Neural-network predictions (not calculations).

| Compound | Functional | Interfacial energy per unit area (γ_int) [J/m²] |
|---|---|---|
| NiB on ZnTe(001) | ML-r2SCAN meta-GGA | 1.13 |
| ScGa₂/β-Ga₂O₃(-201) stack | ML-r2SCAN meta-GGA | -1.31 |
| V5Si3 on AlGaAs2(001) | ML-r2SCAN meta-GGA | 1.52 |
| Hf₂Au/6H-SiC(0001) stack | ML-r2SCAN meta-GGA | 1.42 |
| Gd/GaN(000-1) stack | ML-r2SCAN meta-GGA | -2.85 |
| NbCr₂/Ge(110) stack | ML-r2SCAN meta-GGA | 0.65 |
| MoN/Si(110) stack, with segregated Se | ML-r2SCAN meta-GGA | -2.81 |
| WC/Si(001) stack, with segregated Cl | ML-r2SCAN meta-GGA | 2.26 |